scandium trialuminide (111) coating on tungsten trioxide (001)
functional: ML-r2SCAN+rVV10
remark: this method failed a lab check
work of separation: 1.68 J/m²

CuLuPbS₃ in P-1
functional: ML-r2SCAN+rVV10
shear modulus: 32.2 GPa

Ba2YZr in P4mm
functional: ML-DFT (r2SCAN)
estimated band gap: 0.00 eV

Ag₂PdSc in I4/mmm, neutral V_Pd defect, Pd-rich
functional: ML-DFT (r2SCAN)
defect formation energy: 2.01 eV

glassy B₉Fe₇₈Hf₁₃
functional: ML-DFT (r2SCAN)
remark: a learned potential made the glass
density: 9.00 g/cm³

K2HgP2O6 in P-1
functional: an ML model of an optimally tuned hybrid
estimated band gap: 6.11 eV

FeLu₂Mg₂ in Immm
functional: ML-DFT (r2SCAN)
estimated band gap: 0.00 eV

Cs₄Hf₂Rb₂Sb₃Se in Cc
functional: ML-r2SCAN+rVV10
estimated band gap: 0.07 eV

Se₂₂Te₅₆Zr₂₂ glass
functional: ML-DFT (r2SCAN)
remark: a learned potential made the glass
static dielectric constant: 24.2

cobalt in Im-3m, isolated Mo solute atom
functional: ML-DFT (r2SCAN)
heat of solution from its element: 0.57 eV

ErHf₃O in Pm-3m, (221)-oriented surface
functional: ML-DFT (r2SCAN)
work function: 3.58 eV

BiGdO₃ in Pnma
functional: ML-r2SCAN+U, with HSE06's ε∞
static permittivity: 29.3

C₂Cu₆Ge₆Sr₃Zr₄ in I-4m2
functional: ML-r2SCAN+rVV10
energy of formation: -0.54 eV/atom

Si₀.₃₁₂₅Ge₀.₆₈₇₅/Si₀.₈₁₂₅Ge₀.₀₆₂₅Sn₀.₁₂₅ heterojunction, (001) orientation, at the in-plane lattice constant of Si₀.₇₁₈₇₅Ge₀.₂₈₁₂₅
functional: ML-HSE06 with spin–orbit coupling
remark: this method failed a lab check
electron barrier from the first layer into the second: -0.26 eV

FeV2S4 in C2/m, (20-1) surface
functional: ML-DFT (r2SCAN)
surface energy: 0.40 J/m2

Si₀.₂₈₁₂₅Ge₀.₇₁₈₇₅/Al₀.₅₆₂₅Ga₀.₄₃₇₅As heterojunction, (110) orientation, at the in-plane lattice constant of AlAs₀.₇₅P₀.₂₅
functional: ML-HSE06 with spin–orbit coupling
remark: this method failed a lab check
hole barrier from the first layer into the second: 0.72 eV

B₃Co₁₇Y₄ in P6/mmm
functional: ML-DFT (r2SCAN)
shear modulus: 64 GPa

Er₃Al₅O₁₂ garnet
functional: ML-DFT (r2SCAN)
mean electron mass: 0.93 m_e

barium stannate (100) (Pm-3m)/lanthanum oxide (0001) (P-3m1) junction
functional: ML-r2SCAN+rVV10
remark: this method failed a lab check
work of separation: 1.43 J/m²

C₃Ta₄ in R-3m
functional: ML-DFT (r2SCAN)
phonon-limited resistivity at 300 K: 21.9 μΩ cm

NbPd₂ in P6/mmm, migration of the Pd vacancy, path: the easiest
functional: ML-r2SCAN on a learned potential's paths
migration barrier: 1.08 eV

GaAs₀.₈₇₅P₀.₁₂₅/Si₀.₁₂₅Ge₀.₈₇₅ heterojunction, (001) orientation, at the in-plane lattice constant of Hg₀.₃₇₅Zn₀.₆₂₅Se
functional: ML-HSE06 with spin–orbit coupling
remark: this method failed a lab check
electron barrier from the first layer into the second: -0.08 eV

aluminum nitride (000-1) with a Ni₄B₃ overlayer
functional: ML-r2SCAN with HSE06 band edges
remark: this method failed a lab check
electron barrier: 2.11 eV

copper(001) coating on baddeleyite-type zirconia(001)
functional: ML-r2SCAN+rVV10 with HSE06 band edges
electron barrier: 1.20 eV